Approximate values from a learned model for known or invented materials.

Compound, Functional, Remark, Work of separation W_sep [J/m2]
bilayer GeI4O12, ML-r2SCAN+rVV10, this method failed a lab check, 0.692
bilayer PdSeS, ML-r2SCAN+rVV10, this method failed a lab check, 0.413
bilayer Ni2S5 (group 15), ML-r2SCAN+rVV10, this method failed a lab check, 0.528
bilayer MgB2Se6, ML-r2SCAN+rVV10, this method failed a lab check, 0.264
bilayer PbP2Te4, ML-r2SCAN+rVV10, this method failed a lab check, 0.329
bilayer PdCl2O6, ML-r2SCAN+rVV10, this method failed a lab check, 0.300
bilayer TaBrS3, ML-r2SCAN+rVV10, this method failed a lab check, 0.252
bilayer Bi2TeSe2, ML-r2SCAN+rVV10, this method failed a lab check, 0.291
bilayer CrHCl, ML-r2SCAN+rVV10, this method failed a lab check, 0.255
bilayer TaTe2, ML-r2SCAN+rVV10, this method failed a lab check, 0.413
bilayer W2VCl10, ML-r2SCAN+rVV10, this method failed a lab check, 0.222
bilayer Cu3Se2O6Cl2, ML-r2SCAN+rVV10, this method failed a lab check, 0.270
bilayer CuN2S2I6F6, ML-r2SCAN+rVV10, this method failed a lab check, 0.247
bilayer NbReS4, ML-r2SCAN+rVV10, this method failed a lab check, 0.354
bilayer WO3, ML-r2SCAN+rVV10, this method failed a lab check, 0.423
bilayer TiNbSe4, ML-r2SCAN+rVV10, this method failed a lab check, 0.356